Within ML-r2SCAN meta-GGA, LaSbS3 [Pnma] is found to have a r2SCAN electronic dielectric constant of 9.

Within ML-r2SCAN with HSE06 band edges, N on O's site in MgO [I4/mmm] (in the growth that favours it most) (remark: further charges may be stable) is found to have a formation energy with the Fermi level at midgap of 1.3 eV.

PtTe$_{2}$ monolayer in contact with Nb$_{2}$CS$_{2}$ was studied in ML-r2SCAN+rVV10, where its rigid work of separation equals 0.4 J m-2.

Within ML-HSE06 + spin-orbit coupling, Hg0.6875Mg0.3125Se/Hg0.1875Cd0.8125Se on GaSb(110) (remark: this method failed a lab check) is found to have a conduction-band offset (Hg$_{0.1875}$Cd$_{0.8125}$Se minus Hg$_{0.6875}$Mg$_{0.3125}$Se) of 0.3 eV.

Within ML-r2SCAN+rVV10, BiNaFr$_{2}$Br$_{6}$ [Pnn2] is found to have an electron effective mass of 0.8 mₑ.

The (11-1) surface of KAgCdS2 [P2/c] was studied in ML-r2SCAN+rVV10, where its surface energy γ equals 0.4 J m-2.

Within ML-r2SCAN meta-GGA, Ga as a dilute alloying solute in Rh is found to have a heat of solution with respect to the pure elemental solute of -1.2 eV.

the N-terminated Ta$_{2}$N(0001)–Ru(0001) interface was studied in ML-r2SCAN+rVV10 (remark: this method failed a lab check), where its separation work equals 3.1 J m-2.

Within ML-r2SCAN+rVV10 with HSE06 band edges, h-BN monolayer in contact with VSe$_{2}$ (remark: this method failed a lab check) is found to have an electron Schottky barrier of 3.9 eV.

the Ni$_{2}$Si(101)–In(101) interface was studied in ML-r2SCAN+rVV10 (remark: this method failed a lab check), where its separation work equals 2.2 J m-2.

the Co1 Li1 O2(10-11) surface [P63/mmc] (from the bulk band edges) was studied in ML-HSE06 hybrid DFT, where its ionization potential equals 5.8 eV.

Within ML-r2SCAN+rVV10, the W$_{2}$B(101)–La(001) interface (remark: this method failed a lab check) is found to have a separation work of 3.3 J m-2.

ReMg$_{6}$O$_{8}$ [Fm-3m] was studied in ML-r2SCAN meta-GGA, where its bulk modulus B$_{0}$ equals 146 GPa.

Within ML-r2SCAN meta-GGA, Au$_{5}$Ba$_{2}$B$_{4}$ [P-3m1] is found to have an intraband plasma frequency of 3.2 eV.

Within ML-r2SCAN meta-GGA, a-HfO$_{2}$ with a Ni$_{3}$Be metal gate, with 7 O/nm² at the interface (remark: a learned potential made the glass) is found to have an unrelaxed work of adhesion of 3.6 J m-2.

Within ML-r2SCAN with HSE06 band edges, substitutional Cl on the O site (ClO) in β-SnB$_{4}$O$_{7}$ (under the most favorable growth conditions for the defect) (remark: further charges may be stable) is found to have a formation energy with the Fermi level at midgap of 3.9 eV.